These notes report only estimates from a machine-learned model of what the named methods would give, not calculations or measurements. Some random noise has been added.

According to surrogate r2SCAN, the bulk-to-interface segregation energy for one C atom in an interstitial position at the plane of contact between Li (bcc) and Ge(110) (remark: an idealized interface) equals about -2.4 eV.
With the surrogate r2SCAN functional, the segregation energy for interstitial Co at the interface between Ni4B3 and Si(001) (remark: an idealized interface) works out to -2.43 eV.
Based on surrogate r2SCAN, the interface segregation energy (referenced to the dopant inside the semiconductor, negative if the best interface site attracts it) for one Ag atom in an interstitial position at the boundary between Si(001) and a film of amorphous SnO2 (remark: an idealized interface; a learned potential made the glass) is estimated at about -2.1 eV.
This section concerns P on a host lattice site placed at the Al-on-SiGe(110) interface (remark: an idealized interface), whose best-site segregation energy (interface minus semiconductor interior) in surrogate r2SCAN is about -0.59 eV.
Density functional theory with surrogate r2SCAN puts the minimum segregation energy (interface minus semiconductor interior, at the most favourable site) for Be on a host lattice site at the interface that Ge(111) forms with TiCu2Al (remark: an idealized interface) at -0.97 eV.
The segregation energy per dopant atom obtained with surrogate r2SCAN for the EuSi2/Si(001) heterointerface hosting an interstitial C atom (remark: an idealized interface) is -3.8 eV.
As for one Hf atom in an interstitial position at the interface that Si(111) forms with PdCoO2 (remark: an idealized interface), the energy of segregation (dopant at the optimal interface site minus dopant in the semiconductor) with surrogate r2SCAN comes out at -3.8 eV.
This section concerns the S interstitial at an interface site in the amorphous In0.9P0.1O1.6/Si(001) stack (remark: an idealized interface; a learned potential made the glass), whose segregation energy (best interface site versus semiconductor bulk, negative values favour pile-up) in surrogate r2SCAN is -1.1 eV.
Surrogate r2SCAN predicts the solute segregation energy (energy with the dopant at its preferred interface site less that with it in the semiconductor) for a single B interstitial sitting between the Er film and the Si(111) surface (remark: an idealized interface) to be -3.6 eV.
In the surrogate r2SCAN description of the Ti5Si3/SiGe(001) interface with the Mg_Si substitutional defect (remark: an idealized interface), the interfacial segregation energy is -1.8 eV.
The entry for Fe at an interstitial site at the interface of Si(001) with an overlayer of amorphous Ba0.8La0.2O1.1 (remark: an idealized interface; a learned potential made the glass) records the surrogate r2SCAN interfacial segregation energy (energy at the preferred interface site, taking the semiconductor interior as zero) as about -0.18 eV.
Turning to Bi on a host lattice site placed at the amorphous Dy0.6Hf0.4O1.7-on-SiGe3(001) interface (remark: an idealized interface; a learned potential made the glass), the surrogate r2SCAN segregation energy (final minus initial energy as the dopant leaves the semiconductor interior for the best interface site) amounts to -3.34 eV.
